Surrogate-model predictions

Q: What does ML-estimated r2SCAN+rVV10 give for Pa-3 PdSb2(110) on P6/mmm ZrB2(10-11)?
A: The work of separation is 2.43 J/m².

Task: estimate the ML-estimated r2SCAN+rVV10 result for Fm-3m Cu(100) on P63mc ZnS(0001)A (remark: this method failed a lab check: work of separation).
Answer: work of separation 1.54 J/m²

Q: What does ML-estimated r2SCAN+rVV10 give for the ReB2(10−10) (rhenium diboride type)/Mg(0001) interface (remark: this method has passed no lab check, and failed one on pairs that react)?
A: The work of separation is 3.05 J/m².

Task: estimate the ML-estimated r2SCAN+rVV10 result for the monoclinic Ba2Bi2O5(100)/tetragonal SrS2(100) interface.
Answer: work of separation 0.96 J/m²

Task: estimate the ML-estimated r2SCAN+rVV10 result for the Cu3Au-type NbIr3(110)/orthorhombic SrHfO3(010) interface (remark: this method failed a lab check: work of separation).
Answer: work of separation 2.44 J/m²

Task: estimate the ML-estimated r2SCAN+rVV10 result for the OsB2(110) (ruthenium diboride type)/K(110) interface (remark: this method has passed no lab check, and failed one on pairs that react).
Answer: work of separation 1.4 J/m²

Q: What does ML-estimated r2SCAN+rVV10 give for P-62m CaAgAs(10-10) on R-3m LaCuO2(01-12)?
A: The work of separation is 1.07 J/m².

Task: estimate the ML-estimated r2SCAN+rVV10 result for the hexagonal Ti(10-11)/hexagonal AlN(10-10) interface (remark: this method failed a lab check: work of separation).
Answer: work of separation 3.47 J/m²

Task: estimate the ML-estimated r2SCAN+rVV10 result for Pnma Ni2Ge(101) on P63mc CdSe(0001)A (remark: this method failed a lab check: work of separation).
Answer: work of separation 1.11 J/m²

Q: What does ML-estimated r2SCAN+rVV10 give for the orthorhombic Pd2B(110)/rhombohedral BaSiF6(11-20) interface (remark: this method failed a lab check: work of separation)?
A: The work of separation is 0.39 J/m².

Q: What does ML-estimated r2SCAN+rVV10 give for Pm-3m HoRh(110) on R-3m KLaO2(10-14) (remark: this method failed a lab check: work of separation)?
A: The work of separation is 0.94 J/m².

Q: What does ML-estimated r2SCAN+rVV10 give for the W5Si3-type V5Si3(101)/Cu3Au-type VIr3(111) interface?
A: The work of separation is 5.13 J/m².

Task: estimate the ML-estimated r2SCAN+rVV10 result for the hexagonal NbSe2(0001)/monoclinic Nb2Se(001) interface.
Answer: work of separation 0.92 J/m²

Task: estimate the ML-estimated r2SCAN+rVV10 result for the hexagonal Li3P(10-10)/hexagonal Si3N4(10-10) interface.
Answer: work of separation 2.3 J/m²

Task: estimate the ML-estimated r2SCAN+rVV10 result for the monoclinic MoO2(10-1)/chalcopyrite CuInTe2(110) interface (remark: this method failed a lab check: work of separation).
Answer: work of separation 0.5 J/m²

Q: What does ML-estimated r2SCAN+rVV10 give for Cmcm La3TaO7(001) on Fm-3m CaF2(110)?
A: The work of separation is 1.75 J/m².